Surrogate-model predictions

[estimated r²SCAN+rVV10] Fm-3m Al(111) on Fm-3m PbSe(111) (remark: this method failed a lab check: work of separation): work of separation = 0.45 J/m²
[estimated r²SCAN+rVV10] Sr(111) on TaB(111) (CrB structure) (remark: this method has passed no lab check, and failed one on pairs that react): work of separation = 2.07 J/m²
[estimated r²SCAN+rVV10] MnPd (110) [P4/mmm]/Cr₃C₂ (001) [Pnma] interface: work of separation = 3.78 J/m²
[estimated r²SCAN+rVV10] HfB₁₂ (100) [Fm3̄m]/TbMg (100) [Pm3̄m] interface: work of separation = 4.35 J/m²
[estimated r²SCAN+rVV10] PtGe (001) [Pnma]/Ho₂O₂Se (011̄1) [P3̄m1] interface (remark: this method failed a lab check: work of separation): work of separation = 0.99 J/m²
[estimated r²SCAN+rVV10] F-43m ZnSe(100) on Pnma LaYO3(100): work of separation = 0.86 J/m²
[estimated r²SCAN+rVV10] K (110) on rutile-structured TiO₂ (100) (remark: this method failed a lab check: a work of adhesion's change between two substrates): work of separation = 1.06 J/m²
[estimated r²SCAN+rVV10] P4/mmm CuAu(110) on P63/mmc Cd(0001): work of separation = 2.03 J/m²
[estimated r²SCAN+rVV10] I4/mcm W2B(211) on Pm-3m MgAu(110): work of separation = 2.84 J/m²
[estimated r²SCAN+rVV10] PtGe (011) [Pnma]/Ti₃SiC₂ (0001) [P6₃/mmc] interface: work of separation = 3.77 J/m²
[estimated r²SCAN+rVV10] P6/mmm SrAg5(11-21) on Fm-3m ThN(100): work of separation = 1.67 J/m²
[estimated r²SCAN+rVV10] TaC (100) [Fm3̄m]/FePt (001) [P4/mmm] interface: work of separation = 3.48 J/m²
[estimated r²SCAN+rVV10] Sr₂Ru₃O₁₀ (100) [C2/m]/YCo₅ (0001) [P6/mmm] interface: work of separation = 2.61 J/m²
[estimated r²SCAN+rVV10] Im-3m Cr(100) on I4/mmm Ca4As2O(103) (remark: this method failed a lab check: work of separation): work of separation = 1.49 J/m²
[estimated r²SCAN+rVV10] Ti₂C (100) [Fd3̄m]/CsPbBr₃ (100) [Pm3̄m] interface (remark: this method failed a lab check: work of separation): work of separation = 1.32 J/m²
[estimated r²SCAN+rVV10] Ag₂F (101̄0) [P3̄m1]/HgCdTe₂ (001) [P4̄m2] [zincblende (100)] interface (remark: this method failed a lab check: work of separation): work of separation = 0.65 J/m²